Approximate values: calculated results with some random noise added.

[approximate DFT (r2SCAN)] The upper bound to the energy barrier for migration in three dimensions for Ru_i diffusion in SiC (silicon carbide) (No. 186, 4H, neutral) is 2.66 eV.
For Co_i diffusion in ZrO2 (zirconia) (No. 14, monoclinic, +3 charge state, unpaired electrons: 2) (remark: If the spin changes on the way, to 4 unpaired electrons, the barrier in r2SCAN could be as low as 2.93 eV), approximate DFT (r2SCAN) gives the upper bound to the energy barrier for migration in three dimensions as about 3.20 eV.
Based on approximate DFT (r2SCAN), the upper bound to the energy barrier for migration in three dimensions for Ni migration by the interstitial mechanism in HfSiO4 (I41/amd, zircon-type, charge +2, unpaired electrons: 2) is estimated at 2.85 eV.
The approximate DFT (r2SCAN) data give the upper bound to the energy barrier for migration in three dimensions for C migration by the vacancy mechanism in HfO2 (Pca21, polar orthorhombic, on O's site, paired with a vacancy of O, charge -2) as 3.20 eV.
With approximate DFT (r2SCAN), the upper limit on E_mig for (0 1 0) in-plane diffusion for S_i diffusion in HfO2 (hafnium oxide) (No. 29, polar orthorhombic, -2 charge state) is 1.36 eV.
